Estimates for ideal, clean interfaces

surrogate r2SCAN+rVV10 run on Y-ended aluminium diboride-structured YB₂(112̄1) covered by TiN(001) (remark: this method has passed no lab check, and failed one on pairs that react) finished: work of separation = 1.24 J/m²
surrogate r2SCAN+rVV10 run on TiAl₃(101) with a Co₂AlSi₂(112̄0) overlayer finished: work of separation = 3.22 J/m²
surrogate r2SCAN+rVV10 run on Pnma ZrPtGe(001) on I4/mmm ZrAl3(001) finished: work of separation = 3.7 J/m²
surrogate r2SCAN+rVV10 run on R-3 YI3(0001) on P63mc ZnS(10-10) finished: work of separation = 0.21 J/m²
surrogate r2SCAN+rVV10 run on NdN(100) with a MgCu₂(100) overlayer (remark: this method failed a lab check: work of separation) finished: work of separation = 1.69 J/m²
surrogate r2SCAN+rVV10 run on GaGeTe(0001) with a LaMg₃(111) overlayer (remark: this method failed a lab check: work of separation) finished: work of separation = 0.9 J/m²
surrogate r2SCAN+rVV10 run on AlF₃(011̄2) with a LuPd(100) overlayer (remark: this method failed a lab check: work of separation) finished: work of separation = 1.27 J/m²
surrogate r2SCAN+rVV10 run on β-YF3-structured YF₃(001) covered by Tl(0001) (remark: this method failed a lab check: a work of adhesion's change between two substrates) finished: work of separation = 0.42 J/m²
surrogate r2SCAN+rVV10 run on TaTe₄(100) with a WC(112̄0) overlayer finished: work of separation = 1.49 J/m²
surrogate r2SCAN+rVV10 run on R-3m PdCoO2(01-12) on Fd-3m LuIr2(111) finished: work of separation = 3.19 J/m²
surrogate r2SCAN+rVV10 run on Cmcm Fe3Al2Si4(010) on P63/mmc Ru(0001) finished: work of separation = 4.36 J/m²
surrogate r2SCAN+rVV10 run on ScNbO₄(110) with a Mo₃Si(100) overlayer (remark: this method failed a lab check: work of separation) finished: work of separation = 1.94 J/m²